InGaAs (In content 68.75%)/MgTe, strained to AlAs (001) | ML-HSE06 + spin-orbit coupling (remark: this method failed a lab check) | conduction band discontinuity ΔEc (positive if higher in MgTe): 0.98 eV
AlAsSb (Sb content 50%)/In0.5625Ga0.4375As0.0625P0.9375, strained to GaAs (110) | ML-HSE06 + spin-orbit coupling (remark: this method failed a lab check) | conduction band discontinuity ΔEc (positive if higher in In0.5625Ga0.4375As0.0625P0.9375): 0.23 eV